Estimates for ideal, clean interfaces

compound & functional & remark & result \\
\hline
rhombohedral thallium antimony telluride (0001)/cubic copper(I) iodide (111)A & estimated r²SCAN+rVV10 & - & separation work 0.26 J/m2 \\
P4/nmm ZrSiSe(001) on Fm-3m SrTe(100) & estimated r²SCAN+rVV10 & this method failed a lab check: work of separation & separation work 0.33 J/m2 \\
Cmcm NiB(010) on Fm-3m TiN(100) & estimated r²SCAN+rVV10 & - & separation work 3.02 J/m2 \\
tetragonal pentaniobium trisilicide (100)/tetragonal zirconium germanate (001) & estimated r²SCAN+rVV10 & this method failed a lab check: work of separation & separation work 1.81 J/m2 \\
cubic calcium fluoride (111)/cubic zinc sulfide (111)B & estimated r²SCAN+rVV10 & - & separation work 0.53 J/m2 \\
Fd-3m YRh2(111) on P-31m PbSb2O6(11-20) & estimated r²SCAN+rVV10 & this method failed a lab check: work of separation & separation work 3.79 J/m2 \\
cubic indium antimonide (111)B/hexagonal beryllium oxide (0001)A & estimated r²SCAN+rVV10 & - & separation work 0.79 J/m2 \\
cubic aluminum (110)/monoclinic molybdenum ditelluride (001) & estimated r²SCAN+rVV10 & - & separation work 0.63 J/m2 \\
P63/mcm Y5Ge3(10-10) on I41md TaAs(001) & estimated r²SCAN+rVV10 & - & separation work 3.41 J/m2 \\
monoclinic Ti$_{8}$Se$_{3}$ (001)/hexagonal zinc (0001) & estimated r²SCAN+rVV10 & - & separation work 2.08 J/m2 \\
Pm-3n Mo3Ge(110) on Fm-3m ZrO2(110) & estimated r²SCAN+rVV10 & this method failed a lab check: work of separation & separation work 2.27 J/m2 \\
tetragonal TiGa$_{3}$ (112)/cubic beryllium sulfide (110) & estimated r²SCAN+rVV10 & this method failed a lab check: work of separation & separation work 0.78 J/m2 \\
tetragonal germanium dioxide (110)/rhombohedral Ba$_{2}$BiSbO$_{6}$ (10$\bar{1}$4) & estimated r²SCAN+rVV10 & - & separation work 1.11 J/m2 \\
monoclinic tantalum trisulfide (10$\bar{1}$)/tetragonal titanium aluminide (001) & estimated r²SCAN+rVV10 & - & separation work 3.48 J/m2 \\
cubic ScRh$_{3}$ (111)/cubic indium antimonide (100) & estimated r²SCAN+rVV10 & this method failed a lab check: work of separation & separation work 2.29 J/m2 \\
hexagonal molybdenum phosphide (0001)/hexagonal cadmium selenide (0001)A & estimated r²SCAN+rVV10 & this method failed a lab check: work of separation & separation work 2.9 J/m2 \\
monoclinic indium tantalate (110)/orthorhombic gadolinium aluminate (100) & estimated r²SCAN+rVV10 & - & separation work 2.49 J/m2 \\
cubic molybdenum (111)/hexagonal titanium (0001) & estimated r²SCAN+rVV10 & - & separation work 5.26 J/m2 \\
cubic tetrairon nitride (100)/orthorhombic Ru$_{5}$Si$_{3}$ (010) & estimated r²SCAN+rVV10 & - & separation work 4.76 J/m2 \\
tetragonal CuAu (101)/hexagonal tungsten carbide (10$\bar{1}$0) & estimated r²SCAN+rVV10 & - & separation work 2.75 J/m2 \\
tetragonal Mo$_{3}$B$_{2}$ (201)/rhombohedral RbHoO$_{2}$ (10$\bar{1}$4) & estimated r²SCAN+rVV10 & this method failed a lab check: work of separation & separation work 1.18 J/m2 \\
Fm-3m NdSe(100) on P42/mnm V8N(100) & estimated r²SCAN+rVV10 & - & separation work 2.47 J/m2 \\
orthorhombic Cr$_{3}$C (011)/cubic tetrairon nitride (100) & estimated r²SCAN+rVV10 & - & separation work 5.51 J/m2 \\
Pnma NiGe(101) on R-3m GaGeTe(0001) & estimated r²SCAN+rVV10 & this method failed a lab check: work of separation & separation work 0.77 J/m2 \\
orthorhombic SrSi$_{6}$N$_{8}$ (100)/orthorhombic SrCaSi (100) & estimated r²SCAN+rVV10 & - & separation work 2.03 J/m2 \\
orthorhombic scandium monogermanide (111)/cubic lanthanum (111) & estimated r²SCAN+rVV10 & - & separation work 1.98 J/m2 \\
interface between CuAu (101) and Sr-terminated strontium hafnate (010) & estimated r²SCAN+rVV10 & this method failed a lab check: a work of adhesion's change between two substrates & ideal work of separation (W$_{sep}$) 0.95 J/m2 \\
orthorhombic zirconium monosilicide (010)/tetragonal titanium trialuminide (001) & estimated r²SCAN+rVV10 & - & separation work 4.13 J/m2 \\
tetragonal TaRu (110)/cubic lithium telluride (110) & estimated r²SCAN+rVV10 & this method failed a lab check: work of separation & separation work 1.39 J/m2 \\
Sr(111) on CaWO4(112) (scheelite structure) & estimated r²SCAN+rVV10 & this method failed a lab check: a work of adhesion's change between two substrates & ideal work of separation (W$_{sep}$) 0.91 J/m2 \\
tetragonal Gd$_{2}$BiO$_{2}$ (103)/tetragonal Hf$_{5}$Te$_{4}$ (110) & estimated r²SCAN+rVV10 & - & separation work 1.13 J/m2 \\
orthorhombic Pd$_{7}$Se$_{4}$ (110)/hexagonal lithium peroxide (0001) & estimated r²SCAN+rVV10 & this method failed a lab check: work of separation & separation work 1.08 J/m2 \\